Machine-learning estimates, not calculations

Task: estimate the surrogate r2SCAN+rVV10 result for a film of cubic ScB12 (110) on cubic Yb (100).
Answer: ideal work of separation 3.2 J/m2